Neural-network predictions.

Calculations on RuIn<sub>14</sub>LiO<sub>24</sub> (P-1) with ML-r2SCAN yield a crystal binding energy relative to isolated atoms of 4.5 eV per atom.